| formula | theory | remark | Schottky barrier to the conduction band [eV] |
|---|---|---|---|
| Ru(0001)/1L α-In2Se3 (tetrahedral In down) contact | ML-r2SCAN+rVV10 with HSE06 band edges | this method failed a lab check | 0.1 |
| RhTe2/1L ZrNCl contact | ML-r2SCAN+rVV10 with HSE06 band edges | this method failed a lab check | 0.5 |
| Mg(10-10)/1L SnO contact | ML-r2SCAN+rVV10 with HSE06 band edges | this method failed a lab check | 1.5 |
| monolayer MoSe2 on RhTe2 | ML-r2SCAN+rVV10 with HSE06 band edges | this method failed a lab check | 1.0 |
| Ru(0001)/1L Sb2Te3 contact | ML-r2SCAN+rVV10 with HSE06 band edges | this method failed a lab check | -0.3 |
| monolayer MoTe2 on Rh(111) | ML-r2SCAN+rVV10 with HSE06 band edges | this method failed a lab check | 0.8 |
| monolayer α-In2Se3 (tetrahedral In down) on Ti3C2Cl2 | ML-r2SCAN+rVV10 with HSE06 band edges | this method failed a lab check | 0.6 |
| monolayer SnS2 on Zn(10-10) | ML-r2SCAN+rVV10 with HSE06 band edges | this method failed a lab check | 0.2 |
| monolayer MoSSe (S side down) on Rh(111) | ML-r2SCAN+rVV10 with HSE06 band edges | this method failed a lab check | 0.7 |
| Nb(110)/1L HfS2 contact | ML-r2SCAN+rVV10 with HSE06 band edges | this method failed a lab check | 0.4 |
| Zn(10-10)/1L SnSe2 contact | ML-r2SCAN+rVV10 with HSE06 band edges | this method failed a lab check | 0.1 |
| Ta(110)/1L HfSe2 contact | ML-r2SCAN+rVV10 with HSE06 band edges | this method failed a lab check | 0.3 |
| TiSe2/1L HfSe2 contact | ML-r2SCAN+rVV10 with HSE06 band edges | this method failed a lab check | 0.7 |
| monolayer MoSe2 on AuAl2(111) | ML-r2SCAN+rVV10 with HSE06 band edges | this method failed a lab check | 0.6 |
| Cu(111)/1L ZrS2 contact | ML-r2SCAN+rVV10 with HSE06 band edges | this method failed a lab check | 0.3 |
| Al(110)/1L ZrSe3 contact | ML-r2SCAN+rVV10 with HSE06 band edges | this method failed a lab check | 0.3 |
| MoSi2(110)/1L SnO contact | ML-r2SCAN+rVV10 with HSE06 band edges | this method failed a lab check | 1.6 |
| NbSe2/1L Bi2Te3 contact | ML-r2SCAN+rVV10 with HSE06 band edges | this method failed a lab check | 0.4 |
| monolayer ZrNCl on As(01-12) | ML-r2SCAN+rVV10 with HSE06 band edges | this method failed a lab check | 0.2 |
| Ti(0001)/1L PtTe2 contact | ML-r2SCAN+rVV10 with HSE06 band edges | this method failed a lab check | 1.1 |
| Pb(111)/1L ZrNCl contact | ML-r2SCAN+rVV10 with HSE06 band edges | this method failed a lab check | 0.1 |
| Cu(100)/1L WSSe (S side down) contact | ML-r2SCAN+rVV10 with HSE06 band edges | this method failed a lab check | 0.5 |
| Pd(100)/1L h-BN contact | ML-r2SCAN+rVV10 with HSE06 band edges | this method failed a lab check | 2.9 |
| In(001)/1L WS2 contact | ML-r2SCAN+rVV10 with HSE06 band edges | this method failed a lab check | 0.5 |
| NiSi2(111)/1L GeSe contact | ML-r2SCAN+rVV10 with HSE06 band edges | this method failed a lab check | 1.0 |
| Td-MoTe2/1L SnS2 contact | ML-r2SCAN+rVV10 with HSE06 band edges | this method failed a lab check | 0.3 |
| monolayer ZrS3 on 1T-TaS2 | ML-r2SCAN+rVV10 with HSE06 band edges | this method failed a lab check | 0.6 |
| Pd(100)/1L WSi2N4 contact | ML-r2SCAN+rVV10 with HSE06 band edges | this method failed a lab check | 1.1 |
| Ag(100)/1L Bi2Te3 contact | ML-r2SCAN+rVV10 with HSE06 band edges | this method failed a lab check | -0.8 |
| monolayer MoSi2N4 on Bi(0001) | ML-r2SCAN+rVV10 with HSE06 band edges | this method failed a lab check | 0.3 |
| HfTe2/1L ZrSe2 contact | ML-r2SCAN+rVV10 with HSE06 band edges | this method failed a lab check | 0.2 |
| monolayer MoS2 on Sb(0001) | ML-r2SCAN+rVV10 with HSE06 band edges | this method failed a lab check | 0.2 |